Estimates, from a fitted model

Columns: ML-estimated phononic thermal conductivity [W/mK]; ML-estimated bulk modulus [GPa]; ML-estimated Debye temperature [kelvin]; ML-estimated volume per atom [Å³/atom]; ML-estimated heat of formation [eV/atom]
GeZnLu 4.4 85 290 19.22 -0.63
LaAg0.29Au0.71Sb2 1.7 75 230 26.1 -0.82
ErAlFe11 8 138 400 13.29 -0.09
NdRbSe3Zn 1.2 27.1 190 29.4 -1.60
Cu0.0099Ag0.0001Bi2Se2S 1.1 43.6 180 27.6 -0.31
PbGe4Te7 (P-3m1) 0.72 31.2 160 30.3 -0.17
GeBi3Sm0.1Sb0.9Te7 0.53 37.3 160 31.8 -0.22
Cd6SbAs3 0.61 53 180 26.2 -0.11